Machine-learning estimates for possibly hypothetical materials (not first-principles results).

AtCuO6Sr (#149), O vacancy defect | ML-DD-RSH-CAM (remark: further charges may be stable) | acceptor ionization energy (0/−): 2.68 eV